Estimates, from a fitted model

# ML-estimated bandgap [eV]; ML-estimated Debye temperature Θ_D [kelvins]; ML-estimated average volume per atom [Å³]; ML-estimated thermal conductivity [W/(m K)]
NdTa2BiO8, 3.44, 375, 13.5, 1.44
P0.9Al0.1, 1.49, 385, 19.8, 6.3
Cs2Sn3CoS8, 1.99, 193, 28, 0.70
Sr3Ag2Sn2Te8, 0.81, 164, 32, 0.498
Ba2MnMo2S6O, 1.26, 247, 23, 1.41
Ba2FeS6W, 0.68, 239, 24, 0.83
AgNb(NO4)2, 2.93, 259, 13.1, 1.01
TbV2BS8 (No. 141), 1.61, 281, 21, 2.05
Cu2Zn0.5Cd0.5SnS4, 1.39, 286, 21, 2.80
YRhS3, 1.08, 349, 18.4, 3.37
SbSeCl, 1.96, 165, 27, 1.10
PbS0.9Se0.1 (No. 225), 0.42, 187, 26, 1.45
Nd4InPS9, 2.30, 277, 23, 0.82
Zr0.81Ti0.19S3, 1.67, 303, 20, 3.42
Li2ZnSiS4 (No. 31), 4.00, 369, 19.3, 3.61
CsAgCl1.97Br0.03, 4.04, 137, 30, 0.300